Machine-learning estimates, not calculations

* cubic Mo₃Ga (100)/cubic TmAu (100) junction: ML-estimated r2SCAN+rVV10 work of separation 3.76 J/m²
* MnP-type NiSi (111) covered by Mg (0001): ML-estimated r2SCAN+rVV10 (remark: this method has passed no lab check, and failed one on pairs that react) work of separation 2.29 J/m²
* Cmcm TiSi2(001) on R-3c Ni3C(10-14): ML-estimated r2SCAN+rVV10 work of separation 4.1 J/m²
* cubic HfW₂ (110)/orthorhombic GeSe (001) junction: ML-estimated r2SCAN+rVV10 (remark: this method failed a lab check: work of separation) work of separation 3.41 J/m²
* hexagonal Nb₅N₆ (0001)/trigonal Ta₂C (0001) junction: ML-estimated r2SCAN+rVV10 work of separation 2.33 J/m²
* body-centered tetragonal In (001)/tetragonal Zr₉S₂ (001) junction: ML-estimated r2SCAN+rVV10 work of separation 2.75 J/m²
* V-terminated cubic perovskite-type SrVO₃ (001) covered by Al (001): ML-estimated r2SCAN+rVV10 (remark: this method has passed no lab check, and failed one on pairs that react) work of separation 1.59 J/m²
* F-43m GaAs(110) on P63/mmc Zr2N2S(0001): ML-estimated r2SCAN+rVV10 work of separation 0.57 J/m²
* N-terminated TaN (101̄2) (tungsten carbide type) covered by Sr (001): ML-estimated r2SCAN+rVV10 (remark: this method has passed no lab check, and failed one on pairs that react) work of separation 1.96 J/m²
* WC-type ZrTe (101̄0)/bcc Na (100) junction: ML-estimated r2SCAN+rVV10 work of separation 0.66 J/m²
* hexagonal Y₅Ge₃ (0001)/rhombohedral Bi₂Te₂S (0001) junction: ML-estimated r2SCAN+rVV10 (remark: this method failed a lab check: work of separation) work of separation 1.92 J/m²
* Fm-3m InTe(100) on P6/mmm AlB2(10-12): ML-estimated r2SCAN+rVV10 work of separation 0.93 J/m²
* hexagonal NbSe₂ (0001)/β-W (111) junction: ML-estimated r2SCAN+rVV10 work of separation 2.85 J/m²
* fcc Pt (110)/trigonal Ni₂In₃ (0001) junction: ML-estimated r2SCAN+rVV10 work of separation 3.99 J/m²
* Pnma Sr3SiO(010) on P21 HfZrO4(001) [ferroelectric hafnia (100)]: ML-estimated r2SCAN+rVV10 work of separation 1.6 J/m²
* hexagonal LaZn₅ (0001)/TiO₂ (101) (P4₂/mnm) junction: ML-estimated r2SCAN+rVV10 (remark: this method failed a lab check: work of separation) work of separation 1.55 J/m²
* scheelite-type BaWO₄ (101) covered by Ni (001): ML-estimated r2SCAN+rVV10 (remark: this method failed a lab check: a work of adhesion's change between two substrates) work of separation 0.85 J/m²
* Fm-3m Au(100) on Pnma IrSi(101): ML-estimated r2SCAN+rVV10 work of separation 2.72 J/m²
* tetragonal MnAl (001)/cubic FeS₂ (100) junction: ML-estimated r2SCAN+rVV10 (remark: this method failed a lab check: work of separation) work of separation 2.7 J/m²
* hexagonal Co (101̄0)/orthorhombic Pt₃Ge₂ (001) junction: ML-estimated r2SCAN+rVV10 work of separation 2.77 J/m²
* hexagonal PdTe (101̄0)/TiSi₂ (010) (Fddd) junction: ML-estimated r2SCAN+rVV10 work of separation 2.05 J/m²
* orthorhombic Fe₃C (110)/orthorhombic PtSi (101) junction: ML-estimated r2SCAN+rVV10 work of separation 3.02 J/m²
* P4/nmm PaAs2(001) on P6/mmm TaB2(10-11): ML-estimated r2SCAN+rVV10 work of separation 1.57 J/m²
* cubic LaZn (100)/α-Pt₂Si (100) junction: ML-estimated r2SCAN+rVV10 work of separation 3.34 J/m²